Machine-learning estimates, not calculations

Calculations on P4/mmm NbIr(110) on Fm-3m Pb(100) with ML-estimated r2SCAN+rVV10 yield a work of separation (WoS) of 2.43 J/m^2.
With ML-estimated r2SCAN+rVV10, we obtain for nickel nitride (10-11) grown on Na3OCl(100) (remark: this method failed a lab check: work of separation) a work of separation (WoS) of 1.68 J/m^2.
With ML-estimated r2SCAN+rVV10, we obtain for aluminum(100) grown on yttrium indium oxide (10-10) (remark: this method failed a lab check: work of separation) a work of separation (WoS) of 1.73 J/m^2.
Calculations on vanadium diboride (10-12) grown on Zr2InN(0001) with ML-estimated r2SCAN+rVV10 yield a work of separation (WoS) of 4.41 J/m^2.
Calculations on ZrPtGe(100) grown on Mo3Ga(100) with ML-estimated r2SCAN+rVV10 yield a work of separation (WoS) of 4.11 J/m^2.
Calculations on calcium(110) grown on iron diselenide (101) with ML-estimated r2SCAN+rVV10 (remark: this method failed a lab check: work of separation) yield a work of separation (WoS) of 2.35 J/m^2.
With ML-estimated r2SCAN+rVV10, we obtain for a beryllium(0001)/Ta-terminated tantalum nitride (10−12) (tungsten carbide type) stack (remark: this method has passed no lab check, and failed one on pairs that react) an interfacial cleavage energy of 3.4 J/m^2.
Calculations on YGa2(10-11) grown on HfRu(110) with ML-estimated r2SCAN+rVV10 yield a work of separation (WoS) of 3.01 J/m^2.